README: all listed values are machine-learned estimates of what the stated method would give and should not be cited as calculations or measurements. Some random noise has been added.

Question: For a film of aluminum(001) on B-terminated aluminum diboride (0001) with 3.2 atoms/nm² of N at the interface (remark: not checked against measurements), what is the work of separation (relaxed separated slabs minus the joined interface, per unit area, with the impurity on its preferred side) in ML-estimated DFT (r2SCAN)? Answer: 1.78 J/m^2.
ML-estimated DFT (r2SCAN) | tin(100)/B-terminated zirconium diboride (0001) with C at an areal density of 12.4 nm^-2 between film and substrate (remark: not checked against measurements) | relaxed interfacial work of separation | 0.5 J/m^2
As for cadmium(0001) on tetragonal zirconia-type zirconia(101) with 7.7 atoms of Cl per square nanometre where the two meet (remark: not checked against measurements), the relaxed film-substrate work of separation with ML-estimated DFT (r2SCAN) comes out at 0.2 J/m^2.
Within the ML-estimated DFT (r2SCAN) approximation, the relaxed separation work (lower of the values for leaving the impurity on the film or on the substrate) for an interface holding 1.2e15 Al atoms per square centimetre between tin(100) and lithium tantalate (10-10) (remark: not checked against measurements) takes the value 1.12 J/m^2.
